ML-DFT (r2SCAN) predicts that BaSrCa2Pb4O12 in Amm2 has a predicted E$_{g}$ of 0.8 eV. ML-r2SCAN+rVV10 gives monolayer WSe2 on RuO2(110) a W$_{ad}$ (unrelaxed) of 0.4 J/m². ML-DFT (r2SCAN) predicts that monoclinic HfMn$_{2}$H$_{4}$N$_{3}$Cl$_{3}$ in Cc, No. 9 has a bulk modulus K of 29 GPa. ML-hybrid DFT (HSE06) gives trigonal AlSrO$_{3}$ in P$\bar{3}$, No. 147 an E$_{form}$ of -2.7 eV atom⁻¹. ML-DFT (r2SCAN) predicts that the amorphous HfO$_{2}$–IrSr interface (remark: a learned potential made the glass) has a W$_{sep}$ (unrelaxed) of 2.4 J/m². ML-r2SCAN with hybrid band edges predicts that amorphous Ti$_{0.6}$Ta$_{0.4}$O$_{2.2}$ in contact with GaN (remark: a learned potential made the glass; this method failed a lab check) has a conduction-band offset ΔE$_{c}$ (barrier for electrons) of 0.9 eV. ML-r2SCAN+rVV10 gives orthorhombic HgCdTe$_{2}$ in Cmmm, No. 65 a hole effective mass m$_{p}$* of 0.5 m_0. ML-DFT (r2SCAN) gives the amorphous HfO$_{2}$–W$_{3}$Tl interface (remark: a learned potential made the glass) a W$_{sep}$ (unrelaxed) of 0.8 J/m². ML-r2SCAN+rVV10 gives Ru(11$\bar{2}$0)/GaS monolayer a W$_{ad}$ (unrelaxed) of 1.7 J/m². ML-hybrid DFT (HSE06) predicts that monoclinic C$_{6}$H$_{15}$NO$_{4}$ in C2, No. 5 has a predicted E$_{g}$ of 6.9 eV. ML-DFT (r2SCAN) gives the amorphous SiO$_{2}$–Ca$_{3}$Pt interface (remark: a learned potential made the glass; this method failed a lab check) a metal gate effective work function of 3.0 eV. ML-HSE06 with spin-orbit coupling where it matters, averaged at 300 K predicts that hexagonal Nb$_{2}$MoO$_{6}$ in P6$_{3}$/mcm, No. 193 has a HSE06 mean hole effective mass m$_{h}$* of 0.9 m_0.